Neural-network predictions for real and hypothetical materials.

compound & symmetry & case & method & remark & result \\
\hline
Cu5Si & P-62m & - & ML-DFT-r2SCAN & - & average interband dielectric loss factor ε″ over the 800–2500 nm band 35.4 \\
InFe20Si7Te8 & P4/mmm & - & ML-DFT-r2SCAN & - & C44 18.5 GPa \\
Co2NbSi & P4/mmm & - & ML-DFT-r2SCAN & - & wavelength of the dip in reflectivity 549 nm \\
TmTaO4 & P2/c & Cr on the Ta site & ML-r²SCAN with HSE06 band edges & further charges may be stable; 4f levels left out & (0/1-) level's depth below the conduction band minimum 3.77 eV \\